Estimated by a model fitted to DFT

1. TlBr(100) [Pm-3m] grown on AlP(100) [F-43m]: ML-estimated r2SCAN+rVV10 ideal work of separation (W_sep) 0.7 J/m2
2. Fd-3m ZrW2(100) on Fm-3m K2O(111): ML-estimated r2SCAN+rVV10 (remark: this method failed a lab check: work of separation) ideal work of separation (W_sep) 1.49 J/m2